orthorhombic Ca₂H₃Cl [Imma, #74]
functional: ML-r2SCAN
static relative permittivity: 11.3

MgP6N12H4 [Cmce]
functional: ML-r2SCAN+rVV10
isotropic average of the lattice thermal conductivity tensor at 300 K without isotopic disorder (phonon Boltzmann equation, r2SCAN meta-GGA): 19.2 W m-1 K-1

Fe (110)/Ta₂O₅ (111)
functional: ML-r2SCAN+rVV10
remark: this method failed a lab check
work of separation: 1.63 J/m²

AgAlTe2 [Ibam]
functional: ML-r2SCAN+rVV10
E_f: -0.34 eV/atom

Al alloyed with H (T = 550 K)
functional: ML-r2SCAN
grain-boundary segregation free energy ΔG_seg: -0.20 eV

hexagonal TiVGeC(0001) surface [P-6m2, #187]
functional: ML-RPBE
ΔE_OH* (RPBE): -2.15 eV

P63/mmc Hf(10-10) on F-43m VFeSb(110)
functional: ML-r2SCAN+rVV10 with HSE06 band edges
remark: this method failed a lab check
n-SBH: 0.62 eV

amorphous SiO₂–HfO₂ dielectric stack incorporating a layer of Nb–Po–O with cation fractions of 75% Nb and 25% Po
functional: ML-r2SCAN
remark: a learned potential made the glass; this method failed a lab check; the HfO2 is largely crystalline
threshold-voltage change (ΔVTH): -0.645 V

tetragonal GaVMoO₆ [P4₂nm, #102], 300 K
functional: ML-r2SCAN+U
lattice thermal conductivity without isotope scattering: 5.5 W m-1 K-1

Cs3Mn2NiBi5P6O28 [P21/c]
functional: ML-r2SCAN+U
bulk modulus B0: 57 GPa

rhombohedral LiBa₄CeCd₄P₇ [R3m, #160], V_Li defect
functional: ML-HSE06
remark: further charges may be stable
(1+/0) defect level above the top of the valence band: 0.14 eV

non-crystalline Al₀.₃₈Zr₀.₃₆La₀.₂₆O₁.₆₈
functional: ML-r2SCAN with HSE06's shift
remark: a learned potential made the glass; this method failed a lab check
estimated Eg (Tauc): 5.45 eV